Within ML-r²SCAN+rVV10, amorphous B₂₄Si₁₈.₁O₂₉.₅N₂₈.₄ (remark: a learned potential made the glass) is found to have a mass density (ρ) of 2.24 g/cm^3.
Within ML-r2SCAN, a Co₃Fe/Al₂O₃ stack (remark: a learned potential made the glass) is found to have an ideal work of separation with unrelaxed surfaces of 1.74 J m⁻².
Within ML-r²SCAN+rVV10 with HSE06 band edges, Ni₃Se₂(10-11) on LiBr(100) (remark: this method failed a lab check) is found to have an n-SBH of 3.35 eV.
Sc2PdZn3 in Fmmm was studied in ML-r2SCAN, where its shear elastic modulus equals 40.2 GPa.